Predictions of a model fitted to DFT for known or invented materials (not first-principles results).

When W3Si on top of amorphous silica is calculated with ML-r2SCAN meta-GGA (remark: a learned potential made the glass; this method failed a lab check), the effective work function is 4.32 eV.